Al0.6875Ga0.3125As/Al0.625Ga0.375As0.4375P0.5625 interface, strained to GaAs (110) by ML-HSE06 + spin-orbit coupling (remark: this method failed a lab check) → valence band offset Ev(Al0.6875Ga0.3125As) − Ev(Al0.625Ga0.375As0.4375P0.5625) 0.16 eV
chalcopyrite BeSnP2, antisite tin on the beryllium sublattice (Sn_Be) by ML-DD-RSH-CAM (remark: further charges may be stable) → charge-state transition level (+/0) referenced to the VBM 1.66 eV
Sc2BiPd in R-3m by ML-r²SCAN → electron-phonon resistivity at 300 K 50 micro-ohm cm
MnSn2Se4 in No. 173 by ML-r²SCAN+rVV10 (remark: without LO-TO splitting) → maximum zone-center phonon frequency (no LO-TO splitting) 223 cm⁻¹
K2Ba5F12 in No. 1 by ML-r²SCAN+rVV10 → rigidity modulus 18.2 GPa
ZnGeCa2 in I-42d, Zn on Ge's site by ML-r²SCAN with HSE06 band edges (remark: further charges may be stable) → charge-state transition level (0/−) referenced to the VBM 0.19 eV
LiAg2Te3F15 in C2/c by ML-r²SCAN+U → E_f -2.16 eV/atom
HgCd3Se4 in No. 31, promethium-for-cadmium substitution (Pm_Cd) by ML-DD-RSH-CAM (remark: further charges may be stable; 4f levels left out) → charge-state transition level (+/0) referenced to the VBM 1.54 eV
AsSi (100) in No. 62 by an ML model of the study of adsorption in HSE06 (starting from r²SCAN's structures) → E_ads of CO (HSE06) 0.07 eV
double perovskite Sr2CaWO6 in No. 14, niobium-for-tungsten substitution (Nb_W), in the growth limit that most favours this defect by ML-r²SCAN with HSE06 band edges (remark: further charges may be stable) → defect formation energy E^f for a mid-gap Fermi level 0.41 eV
melt-quenched amorphous W–Pt–Co–B (53 at.% W, 30 at.% Pt, 12 at.% Co and 5 at.% B) by ML-r²SCAN (remark: a learned potential made the glass; the modulus is about 15% above a fully relaxed glass's) → Young's modulus E 184 GPa
AgI(110) on top of YOF(0001) by ML-r²SCAN+rVV10 (remark: this method failed a lab check) → interfacial work of separation 0.20 J m⁻²